Estimated by a model fitted to DFT

estimated r2SCAN+rVV10 gives the hexagonal Sr(101̄0)/orthorhombic PtGe₂(110) interface a work of separation (WoS) of 1.93 J/m².
estimated r2SCAN+rVV10 predicts that P42/mnm Ti2N(110) on P63/mmc Sm(0001) has a work of separation (WoS) of 3.01 J/m².
estimated r2SCAN+rVV10 gives the L12 VIr₃(110)/monoclinic In₆S₇(101) interface (remark: this method failed a lab check: work of separation) a work of separation (WoS) of 2.62 J/m².
estimated r2SCAN+rVV10 predicts that the orthorhombic Rb₂PtS₂(011)/hexagonal CdSe(101̄0) interface has a work of separation (WoS) of 0.39 J/m².
estimated r2SCAN+rVV10 predicts that the CsCl-type SmRh(110)/cubic Fe(111) interface has a work of separation (WoS) of 3.43 J/m².
estimated r2SCAN+rVV10 gives the cubic YB₁₂(111)/antifluorite Na₂Te(111) interface (remark: this method failed a lab check: work of separation) a work of separation (WoS) of 0.49 J/m².
estimated r2SCAN+rVV10 gives the cubic Ca(111)/orthorhombic Pd₃Te₂(110) interface a work of separation (WoS) of 2.37 J/m².
estimated r2SCAN+rVV10 gives the tetragonal TiAlN₂(001) [rock salt (100)]/tetragonal Zr₃Te(100) interface a work of separation (WoS) of 2.37 J/m².
estimated r2SCAN+rVV10 gives AgMg(110) on a scheelite-type LiYF₄(112) substrate (remark: this method failed a lab check: a work of adhesion's change between two substrates) an interfacial cleavage energy of 0.52 J/m².
estimated r2SCAN+rVV10 gives the fcc Co(100)/hexagonal K₃P(0001) interface (remark: this method failed a lab check: work of separation) a work of separation (WoS) of 0.53 J/m².
estimated r2SCAN+rVV10 gives the tetragonal Nb₃B₂(110)/cubic DyH₂(111) interface a work of separation (WoS) of 2.69 J/m².
estimated r2SCAN+rVV10 predicts that P4/mmm BaNb4O6(001) on Pm-3m YPd3(100) has a work of separation (WoS) of 2.41 J/m².